Estimated by a model fitted to DFT

Cu3Au(111) on top of Li3Sb(111) was studied in ML-predicted r2SCAN+rVV10 (remark: this method failed a lab check: work of separation), where its work of separation equals 1.27 J/m2.
TiN(001) on Zr-terminated Zr2SnC(0001) was studied in ML-predicted r2SCAN+rVV10 (remark: this method has passed no lab check, and failed one on pairs that react), where its work of separation equals 3.08 J/m2.
Y2BiO2(101) on top of Bi2Te2Se(0001) was studied in ML-predicted r2SCAN+rVV10 (remark: this method failed a lab check: work of separation), where its work of separation equals 0.68 J/m2.
Within ML-predicted r2SCAN+rVV10, Ti5Si3(10-10) on top of K3OI(100) (remark: this method failed a lab check: work of separation) is found to have a work of separation of 1.82 J/m2.